Surrogate-model predictions

2H-AlN, W_Al–Cr_i center by ML-predicted HSE (remark: shallow levels aren't counted) -> (5+/4+) thermodynamic transition level above the valence band edge 0.66 eV
cubic GaP, Cd_Ga–Na_Ga center by ML-predicted HSE -> E_bind (Cd_Ga⁻ + Na_Ga⁰ -> (Cd_Ga–Na_Ga)⁻, > 0 is attractive) 0.25 eV
zinc-blende ZnTe (space group F-43m), interstitial Cd diffusion, charge state +2 by ML-predicted r²SCAN -> migration barrier 0.5 eV
wurtzite ZnO (space group P63mc), N_O–Ta_Zn center by surrogate HSE -> E_bind (N_O⁻ + Ta_Zn³⁺ -> (N_O–Ta_Zn)²⁺, > 0 is attractive) 2.22 eV
A-type La2O3, S_O–Li_i center by ML-estimated HSE -> E_bind (S_O⁰ + Li_i⁺ -> (S_O–Li_i)⁺, > 0 is attractive) 0.16 eV
tetragonal rutile SnO2, La_Sn–Si_Sn center by ML-estimated HSE -> E_bind (La_Sn⁰ + Si_Sn⁺ -> (La_Sn–Si_Sn)⁺, > 0 is attractive) 1.13 eV
diamond-cubic Si (space group Fd-3m), V_Si-mediated Ba_Si diffusion, charge state +2 by surrogate r²SCAN -> migration barrier 2.46 eV
wurtzite BeO (space group P63mc), Ga_O–C_i center by ML-estimated HSE -> E_bind (Ga_O³⁺ + C_i⁴⁺ -> (Ga_O–C_i)⁷⁺, > 0 is attractive) -3.04 eV
2H-WS2, C_S–Te_S center by ML-estimated HSE -> E_bind (C_S⁻ + Te_S⁰ -> (C_S–Te_S)⁻, > 0 is attractive) 0.23 eV
zinc-blende ZnSe (space group F-43m), La on Zn's site next to interstitial Co by ML-predicted HSE -> E_bind (La_Zn⁺ + Co_i⁺ -> (La_Zn–Co_i)²⁺, > 0 is attractive) -0.26 eV
alpha-quartz SiO2, Hf_Si–Be_i center by ML-predicted HSE (remark: shallow levels aren't counted) -> (0/-) thermodynamic transition level above the valence band edge 7.75 eV
zinc-blende ZnS, F_S–C_i center by ML-predicted HSE -> E_bind (F_S⁺ + C_i²⁻ -> (F_S–C_i)⁻, > 0 is attractive) 2.88 eV
h-BN, Al_B–Ti_B center by surrogate HSE -> E_bind (neutral pair from neutral constituents, > 0 is attractive) 0.33 eV
anatase TiO2 (space group I41/amd), interstitial Au diffusion, charge state -1 by ML-estimated r²SCAN -> migration barrier 0.95 eV
α-Ge, I_Ge–P_Ge center by ML-predicted HSE (remark: shallow levels aren't counted) -> (+/0) thermodynamic transition level above the valence band edge 0.57 eV
zinc-blende SiGe (space group F-43m), Zn on Ge's site next to interstitial Na, an ordered alloy by estimated HSE -> E_bind (Zn_Ge²⁻ + Na_i⁺ -> (Zn_Ge–Na_i)⁻, > 0 is attractive) 0.86 eV
zinc-blende InP (space group F-43m), V_In-mediated Ba_In diffusion, charge state -4 by surrogate r²SCAN -> migration barrier 2.2 eV
ferroelectric orthorhombic HfO2, Ca_Hf–K_i center by ML-HSE -> E_bind (Ca_Hf⁰ + K_i⁺ -> (Ca_Hf–K_i)⁺, > 0 is attractive) 0.47 eV
ZnGaInO4 (space group P2/m), Lu_Zn–V_O center, ordered mixed crystal by ML-estimated HSE (remark: shallow levels aren't counted) -> (3+/+) thermodynamic transition level above the valence band edge 2.21 eV
alpha-Al2O3 (space group R-3c), F_O–Co_i center by surrogate HSE -> E_bind (F_O⁻ + Co_i⁰ -> (F_O–Co_i)⁻, > 0 is attractive) 1.79 eV
tetragonal ZrO2 (space group P42/nmc), interstitial Te diffusion, charge state +2 by surrogate HSE -> migration barrier 1.57 eV
cubic diamond (C), V_C–Na_i center by ML-estimated HSE (remark: shallow levels aren't counted) -> (0/-) thermodynamic transition level above the valence band edge 2.44 eV
α-GaN, Na_Ga–P_N center by ML-estimated HSE (remark: shallow levels aren't counted) -> (2+/0) thermodynamic transition level below the conduction band edge 2.27 eV
SnO (space group P4/nmm), S migration by the interstitial mechanism, tetragonal, charge -2 by estimated r²SCAN -> migration barrier 0.45 eV